ML estimates

amorphous silicon sodium oxide (Na/(Si+Na) = 0.19) was studied in ML-r2SCAN+rVV10 (remark: a learned potential made the glass), where its formation energy equals -2.9 eV/atom.
Within ML-r2SCAN meta-GGA, the 3C-SiC(001)–LaIr5 interface is found to have an interface energy of 0.6 J/m².
Within ML-r2SCAN+rVV10, Ga5P3Se3(101) surface [Cc] is found to have an ionization energy of 5.8 eV.
Within ML-HSE06 hybrid DFT, Mg2Nb6Pd3Au9 [Pmmn] is found to have a predicted band gap of 0.0 eV.
Within ML-r2SCAN+rVV10, Ba2VTe4 [P21/m] (remark: without LO-TO splitting) is found to have a highest zone-center phonon frequency of 283 cm-1.
Nd3Tm2In3Ni13P [P21/m] was studied in ML-r2SCAN, quasi-harmonic to first order, where its mean linear thermal expansion at 300 K by r2SCAN equals 12 10⁻⁶/K.
HoIr4Au4 [P42/nmc] was studied in ML-r2SCAN meta-GGA (remark: 4f levels left out), where its predicted band gap equals 0.0 eV.
OsTc3N2(10-10) surface [P3m1] was studied in ML-BEEF-vdW, on RPBE's structures, where its adsorption energy of H by BEEF-vdW equals -0.8 eV.
Within ML-r2SCAN meta-GGA, Yb4Hf3O12 [P-1] is found to have a mean lattice thermal conductivity with one isotope of each element at 300 K by the Boltzmann equation in r2SCAN of 4 W/(m K).
Within ML-r2SCAN+rVV10, Ge13H9CoNO5 [C2/c] is found to have a hole mass of 2.5 m_e.
a-SiMgNbOx (Si:Mg:Nb = 56:28:16) was studied in ML-r2SCAN meta-GGA (remark: a learned potential made the glass), where its static dielectric constant equals 7.3.
cubic LaSe(100) on top of orthorhombic Sb2S3(100) was studied in ML-r2SCAN+rVV10 with HSE06 band edges (remark: this method failed a lab check), where its electron barrier equals 0.2 eV.
a Cu3Au(111) coating on Sr-ended orthorhombic perovskite-type SrHfO3(101) was studied in ML-r2SCAN+rVV10 with HSE06 band edges, where its electron barrier equals 2.8 eV.
Within ML-r2SCAN meta-GGA, a crystalline Hf3Ni gate electrode on a-Al2O3, interfacial oxygen 2 nm⁻² (remark: a learned potential made the glass; this method failed a lab check) is found to have an effective work function of 3.6 eV.
Within ML-r2SCAN with HSE06 band edges, the SiGe(110)–VPt3 interface (remark: this method failed a lab check) is found to have an electron barrier of 0.8 eV.
Bi2TeSe2 [C2/m] was studied in ML-r2SCAN+rVV10, where its shear modulus equals 13 GPa.
Within ML-r2SCAN with HSE06 band edges, the Ge(001)–Hf2Ni interface (remark: this method failed a lab check) is found to have an electron barrier of 0.5 eV.
CoSbP(210) surface [P21/c] was studied in an ML model of the study of adsorption in HSE06 (starting from r2SCAN's structures), where its adsorption energy of COOH by HSE06 equals -1.0 eV.
SiPO3F in bilayer form was studied in ML-r2SCAN+rVV10 (remark: this method failed a lab check), where its work of separation equals 0.21 J/m².
P4/mmm FePt(101) on Fm-3m NiS(100) was studied in ML-r2SCAN+rVV10 (remark: this method failed a lab check), where its work of separation equals 2.2 J/m².
Within ML-r2SCAN meta-GGA, Mg5PaN5(001) surface [C2/m] is found to have an ionization energy of 3.3 eV.
In2GeSe(101) surface [I-42d] (from the bulk band edges) was studied in ML-HSE06 hybrid DFT, where its ionization energy equals 5.1 eV.
Within an ML model of a dielectric-dependent hybrid with spin–orbit coupling, Ba0.5Pb0.5SnO3/BaSnO3 on Sr0.5Pb0.5HfO3(001) (remark: this method failed a lab check) is found to have a hole barrier from the first layer into the second of 0.5 eV.
Within ML-r2SCANh, LiHg2BSe4 [I-4] is found to have a predicted band gap of 1.5 eV.